Rough figures, taken from calculations and perturbed at random

{"compound": "4H-SiC", "system": "substitutional B on the C site complexed with the F interstitial", "method": "approximate DFT-HSE06", "double donor level (2+/+) above E_v [eV]": 0.82}
{"compound": "zinc-blende ZnSe", "space_group": "F4̄3m", "system": "migration of the Zr interstitial, +1 charge state, unpaired electrons: 3", "method": "approximate DFT-r2SCAN", "remark": "The search reached its limit of time before it had tried every likely hop, so a lower path is likelier than usual; If the spin changes on the way, to 1 unpaired electrons, the barrier in r2SCAN could be as low as 0.78 eV", "ΔE_m for 3D migration [eV]": 1.71}
{"compound": "diamond-cubic Ge", "system": "Bi substitutional complexed with a Bi substitutional", "method": "approximate DFT-HSE06", "pairing energy (energy cost of separating the pair) for Fermi energy at mid-gap [eV]": -0.34}
{"compound": "hexagonal BN", "system": "B-on-N antisite defect complexed with substitutional Si on the B site", "method": "approximate DFT-HSE06", "donor level (+/0) above E_v [eV]": 2.23}
{"compound": "ordered Hf₀.₅Zr₀.₅O₂", "space_group": "Pc", "system": "substitutional F on the O site complexed with substitutional La on the Hf site, ordered mixed crystal", "method": "approximate DFT-HSE06", "pairing energy (energy cost of separating the pair) for (F_{O}-La_{Hf})⁰ from F_{O}⁺ + La_{Hf}⁻ [eV]": 0.35}
{"compound": "HfSiO4", "space_group": "I41/amd", "system": "interstitial H next to interstitial H", "method": "approximate DFT-HSE06", "pairing energy (energy cost of separating the pair) for Fermi energy at the conduction band edge [eV]": -0.07}
{"compound": "α-Al₂O₃", "space_group": "R3̄c", "system": "substitutional Zn on the Al site complexed with a vacant O site", "method": "approximate DFT-HSE06", "remark": "at or just beyond a band edge in HSE06", "double acceptor level (-/2-) above E_v [eV]": 8.48}
{"compound": "beta-Ga2O3", "space_group": "C2/m", "system": "Zn on Ga's site next to interstitial H", "method": "approximate DFT-HSE06", "pairing energy (energy cost of separating the pair) for (Zn_{Ga}-Hᵢ)⁺ from Zn_{Ga}⁰ + Hᵢ⁺ [eV]": 0.44}
{"compound": "HfO2", "space_group": "Pca21", "system": "He migration by the interstitial mechanism, polar orthorhombic, charge 0", "method": "approximate DFT-r2SCAN", "[0 0 1] migration barrier [eV]": 1.39}
{"compound": "α-quartz SiO2", "space_group": "P3221", "system": "P on Si's site next to P on Si's site", "method": "approximate DFT-HSE06", "remark": "the host may rearrange around P_Si–P_Si(0); the host may rearrange around P_Si–P_Si(-2)", "transition level (0/2-) below E_c [eV]": 1.17}
{"compound": "baddeleyite (ZrO₂)", "system": "substitutional Ca on the Zr site complexed with a vacant O site", "method": "approximate DFT-HSE06", "remark": "the host may rearrange around Ca_Zr(0)", "pairing energy (energy cost of separating the pair) for neutral defects [eV]": 6.85}
{"compound": "C", "space_group": "Fd-3m", "system": "Be on C's site next to a vacancy of C", "method": "approximate DFT-HSE06", "donor level (+/0) below E_c [eV]": 5.23}